According to ML-PBEsol, La8Zn2Si (010) (space group C2/m) has a WF of 3.0 eV.

At the ML-r2SCAN level, melt-quenched amorphous Ni47Fe29B24 (remark: a learned potential made the glass; the modulus is about 15% above a fully relaxed glass's) shows an E-modulus of 155 GPa.